Surrogate-model predictions

Vacancy-mediated Te diffusion on the P sublattice in GaP (neutral) was studied in surrogate DFT-r2SCAN, where its migration barrier equals 2.96 eV. Bi hopping between interstitial positions in Al2O3 (C2/m) (θ-phase, -1 charge state) was studied in ML-DFT-HSE06, where its migration barrier equals 0.7 eV. Within estimated DFT-HSE06, Cd on In's site next to Cl on O's site in bixbyite In2O3 (Ia-3) (remark: shallow levels aren't counted) is found to have a donor level (1+/0) above E_v of 0.33 eV. A Cu–C defect pair (Cu_i–C_O) in ordered Hf0.5Zr0.5O2 (Pc) (long-range-ordered alloy) was studied in ML-estimated DFT-HSE06, where its association energy ((C_O–Cu_i)••••••• formed from C_O•••••• + Cu_i•, positive means attraction) equals -0.15 eV. Within ML-estimated DFT-HSE06, interstitial Li next to interstitial Mn in ZrSiO4 (I41/amd) is found to have an association energy ((Li_i–Mn_i)••• formed from Li_i• + Mn_i••, positive means attraction) of -0.56 eV. Within surrogate DFT-HSE06, a vacancy–Mn defect pair (Va_Si–Mn_Si) in 4H-SiC (P63mc) is found to have an association energy ((Mn_Si–Va_Si)′ formed from Mn_Si× + Va_Si′, positive means attraction) of 0.67 eV. Vacancy-mediated Mo diffusion on the Be sublattice in BeO (P63mc) (wurtzite, +2 charge state) was studied in ML-predicted DFT-HSE06, where its migration barrier equals 2.89 eV. Within ML-estimated DFT-HSE06, Al on Ge's site next to Mg on Ge's site in diamond-cubic Ge (Fd-3m) (remark: shallow levels aren't counted) is found to have an acceptor level (0/1−) above E_v of 0 eV. Within ML-estimated DFT-HSE06, interstitial Cu next to interstitial H in monoclinic HfO2 (P21/c) is found to have an association energy (Fermi level at the host's own trapped hole's level, positive means attraction) of -0.79 eV. A Sc–S defect pair (Sc_Ga–S_O) in β-Ga2O3 was studied in estimated DFT-HSE06, where its association energy (neutral pair from neutral constituents, positive means attraction) equals -0.31 eV. Within ML-DFT-HSE06, a Mn–Lu defect pair (Mn_Si–Lu_Si) in β-Si3N4 is found to have an association energy ((Lu_Si–Mn_Si)′′′ formed from Lu_Si′ + Mn_Si′′, positive means attraction) of -1.05 eV. Mn on Al's site next to interstitial H in wurtzite AlN (P63mc) was studied in ML-DFT-HSE06, where its association energy (Fermi energy at the valence band edge, positive means attraction) equals -1.01 eV. A vacancy–Cl defect pair (Va_N–Cl_N) in GaN was studied in ML-DFT-HSE06, where its association energy ((Cl_N–Va_N)× formed from Cl_N× + Va_N×, positive means attraction) equals 1.27 eV. A F–P defect pair (F_i–P_Zn) in ZnO was studied in ML-predicted DFT-HSE06, where its association energy ((P_Zn–F_i)•• formed from P_Zn••• + F_i′, positive means attraction) equals 1.65 eV. A Sb–Bi defect pair (Sb_Ge–Bi_Si) in zinc-blende Si0.5Ge0.5 (long-range-ordered alloy) was studied in surrogate DFT-HSE06 (remark: shallow levels aren't counted), where its transition level (2+/0) below E_c equals 0.5 eV. Within estimated DFT-r2SCAN, Te hopping between interstitial positions in WS2 (P63/mmc) (bulk 2H, +1 charge state) is found to have a migration barrier of 0.98 eV. Within ML-estimated DFT-HSE06, a vacancy–Sc defect pair (Va_Ga–Sc_Zn) in InGaZnO4 (P2/m) (long-range-ordered alloy) is found to have an association energy (neutral pair from neutral constituents, positive means attraction) of 1.81 eV. Within ML-estimated DFT-HSE06, B on Mg's site next to Ca on Mg's site in MgO (Fm-3m) is found to have an association energy (neutral pair from neutral constituents, positive means attraction) of 0.32 eV. A N–Sb defect pair (N_i–Sb_In) in CuAu-I ordered In0.5Ga0.5As (P-4m2) (long-range-ordered alloy) was studied in surrogate DFT-HSE06, where its association energy ((Sb_In–N_i)• formed from Sb_In•• + N_i′, positive means attraction) equals 1.04 eV. Within ML-DFT-HSE06, a Fe–B defect pair (Fe_i–B_Zr) in monoclinic ZrO2 (P21/c) (remark: shallow levels aren't counted) is found to have a donor level (1+/0) above E_v of 2.73 eV. A vacancy–Cd defect pair (Va_O–Cd_Ge) in tetragonal GeO2 was studied in estimated DFT-HSE06, where its association energy ((Cd_Ge–Va_O)× formed from Cd_Ge′′ + Va_O••, positive means attraction) equals 2.41 eV. Lu on La's site next to Mg on Al's site in rhombohedral LaAlO3 (R-3c) was studied in estimated DFT-HSE06 (remark: shallow levels aren't counted), where its double donor level (2+/1+) above E_v equals 0.08 eV. Within surrogate DFT-HSE06, Co hopping between interstitial positions in Cu2O (Pn-3m) (cuprite, +3 charge state) is found to have a migration barrier of 0.78 eV. As migration by the vacancy mechanism in HfSiO4 (I41/amd) (zircon-type, on O's site, paired with a vacancy of O, charge -1) was studied in ML-predicted DFT-r2SCAN, where its migration barrier equals 3.98 eV. Sn on Zn's site next to W on Zn's site in zinc-blende ZnS (F-43m) was studied in ML-predicted DFT-HSE06, where its association energy ((Sn_Zn–W_Zn)•••• formed from Sn_Zn•• + W_Zn••, positive means attraction) equals -1.47 eV. Within estimated DFT-HSE06, an O–Be defect pair (O_i–Be_Sc) in cubic Sc2O3 (remark: shallow levels aren't counted) is found to have a double donor level (2+/1+) above E_v of 0.67 eV. Ca on Si's site next to Zr on Si's site in α-quartz SiO2 (P3221) was studied in surrogate DFT-HSE06 (remark: shallow levels aren't counted), where its donor level (1+/0) above E_v equals 0.65 eV. Ti migration by the interstitial mechanism in WSe2 (P63/mmc) (bulk 2H, charge 0) was studied in surrogate DFT-r2SCAN, where its migration barrier equals 1.53 eV. A P–Nb defect pair (P_O–Nb_Sn) in rutile SnO2 was studied in surrogate DFT-HSE06 (remark: shallow levels aren't counted), where its donor level (1+/0) above E_v equals 1.73 eV. Within estimated DFT-r2SCAN, W hopping between interstitial positions in SnO (P4/nmm) (tetragonal, +6 charge state) is found to have a migration barrier of 1.7 eV. Within ML-predicted DFT-HSE06, a vacancy–Mo defect pair (Va_Sr–Mo_Ti) in tetragonal SrTiO3 is found to have an association energy ((Mo_Ti–Va_Sr)′′ formed from Mo_Ti× + Va_Sr′′, positive means attraction) of -0.1 eV. A Ni–Cr defect pair (Ni_i–Cr_i) in Si was studied in ML-estimated DFT-HSE06, where its association energy (Fermi energy at the valence band edge, positive means attraction) equals 0.22 eV.